# Surrogate-model predictions for known or invented materials (not calculations)

CaTiO3 (I4/mcm) / ML-r2SCAN meta-GGA / electron effective mass m* 0.79 m0